SrAu2F12 in P-4m2
functional: ML-r2SCAN+rVV10
m$_h$* (∥ c): 5.5 m0

tetragonal ordered Mg$_{0.5}$Zn$_{0.5}$Se in P$\bar{4}$m2
functional: ML-DD-r2SCANH with spin-orbit coupling
minimum direct energy gap less the fundamental gap with the dielectric-dependent hybrid DD-r²SCANH: 0.003 eV

monoclinic In$_{16}$Fe$_2$Pd$_3$Pt in Cm
functional: ML-r2SCAN meta-GGA
reflectivity at 650 nm: 68.5 %

monoclinic VClF$_4$ in P2$_1$/c
functional: ML-r2SCAN+rVV10
pressure derivative of the band gap: -37 meV/GPa

rhombohedral LaHf$_2$Co$_9$ in R$\bar{3}$m
functional: ML-r2SCAN meta-GGA
plasma frequency along the direction where it is highest: 2.80 eV

cubic MnTiAu$_2$ in Fm$\bar{3}$m
functional: ML-r2SCAN meta-GGA
ε$_2$^inter(5 eV): 7.94

rhombohedral Rb$_3$Bi$_3$NpS$_8$ in R$\bar{3}$m
functional: ML-r2SCAN+rVV10 shifted to the HSE06 gap
n$_∞$: 2.44

tetragonal LuCoRh$_2$ in P4/mmm
functional: ML-r2SCAN meta-GGA
Young's modulus: 172 GPa

amorphous 60SiO$_2$-40TiO$_2$ (mol%)
functional: ML-r2SCAN with HSE06's shift
remark: a learned potential made the glass; this method failed a lab check
optical constant n at 633 nm: 1.745

tetragonal BaAu$_2$ZnGa in I$\bar{4}$m2
functional: ML-r2SCAN meta-GGA
ratio of bulk modulus to shear modulus: 4.85

trigonal Zr$_4$AlGaC$_2$ in P$\bar{3}$
functional: ML-r2SCAN meta-GGA
universal elastic anisotropy index: 0.070

monoclinic Li$_2$YScTe$_4$ in P2/m
functional: ML-r2SCAN shifted to the HSE06 gap+SOC
maximum theoretical PV efficiency for a 0.5-micrometer-thick absorber (direct absorption only): 14.4 %

SrNiF4 in Cmc21
functional: ML-r2SCAN+U and HSE06
largest longitudinal piezoelectric voltage constant: 156 mV m/N

cubic C$_2$H$_7$O$_2$F$_3$ in Fm$\bar{3}$m
functional: ML-r2SCAN+rVV10
estimated V(∂E$_g$^dir/∂V): -2.39 eV

Rb4CaSi6O15 in Imma
functional: ML-r2SCAN meta-GGA
m$_h$* (DOS): 11.2 m0

NaY4Th3ScV2Te16 in P-1
functional: ML-r2SCAN meta-GGA
m$_h$* (DOS): 3.87 m0